Estimates for ideal, clean interfaces

formula; method; remark; W_sep [J m⁻²]
Ti3AlC2(0001) deposited on Pt(110); ML-r²SCAN+rVV10; -; 5.83
ScSe(100) deposited on ZnSe(110); ML-r²SCAN+rVV10; this method failed a lab check: work of separation; 0.63
I4/mmm Sr2ZnN2(001) on I41/a CaZnF4(112); ML-r²SCAN+rVV10; -; 0.7
BaGeO3(001) deposited on MgB4(001); ML-r²SCAN+rVV10; -; 1.4
MoSi2(001) deposited on NiAl(110); ML-r²SCAN+rVV10; -; 2.94
BaZrN2(001) deposited on LaOCl(001); ML-r²SCAN+rVV10; -; 0.47
TiO(001) deposited on CaMg2Sb2(0001); ML-r²SCAN+rVV10; this method failed a lab check: work of separation; 1.16
V2AlC(0001) deposited on Ti(10-10); ML-r²SCAN+rVV10; -; 4.92
Ru7B3(10-10) deposited on BaSe3(001); ML-r²SCAN+rVV10; this method failed a lab check: work of separation; 2.2
hexagonal La(0001) deposited on TaAs2(10-1); ML-r²SCAN+rVV10; -; 2.68
Ni3B(011) deposited on ErMg(100); ML-r²SCAN+rVV10; -; 4.03
Ru(0001) deposited on InF3(0001); ML-r²SCAN+rVV10; this method failed a lab check: work of separation; 1.11
PdSe2(001) deposited on YCuS2(100); ML-r²SCAN+rVV10; -; 0.42
AuZn(110) deposited on TiO2(101) [I4_1/amd]; ML-r²SCAN+rVV10; this method failed a lab check: work of separation; 0.8
Pd4Se(110) deposited on Sr3P4(010); ML-r²SCAN+rVV10; this method failed a lab check: work of separation; 2.52
TiO(20-1) deposited on TiAl(110); ML-r²SCAN+rVV10; -; 3.11
P63/mmc Hf(10-10) on P63/mmc Ti2GaN(10-10); ML-r²SCAN+rVV10; -; 2.78
InN(11-20) deposited on CuCrO2(1-102); ML-r²SCAN+rVV10; -; 1.51
Ba3TiS5(001) deposited on ZrOS(100); ML-r²SCAN+rVV10; -; 1.56
Fe(110) deposited on Cu2GeTe3(010); ML-r²SCAN+rVV10; -; 1.84
Ag(001) on HfO2(111) (baddeleyite structure); ML-r²SCAN+rVV10; this method failed a lab check: a work of adhesion's change between two substrates; 0.73
P63/mmc Ru(0001) on R-3m B(10-11); ML-r²SCAN+rVV10; this method failed a lab check: work of separation; 4.35
Ir(111) deposited on RuO2(101); ML-r²SCAN+rVV10; -; 2.64
ZrPtGe(001) deposited on Zr2InN(0001); ML-r²SCAN+rVV10; -; 4.08